Ti4C2Se (Cmcm) by ML-r2SCAN meta-GGA -> ρλ product along the least favorable axis 32 ×10⁻¹⁶ Ω m²
Sr2In3RuAs4 (P63/mmc) by ML-r2SCAN meta-GGA -> ρλ product along the least favorable axis 190 ×10⁻¹⁶ Ω m²
Zr₄O (#55) by ML-r2SCAN meta-GGA -> ρλ product along the least favorable axis 35 ×10⁻¹⁶ Ω m²
Al₃ZnY₂ (#194) by ML-r2SCAN meta-GGA -> ρλ product along the least favorable axis 18 ×10⁻¹⁶ Ω m²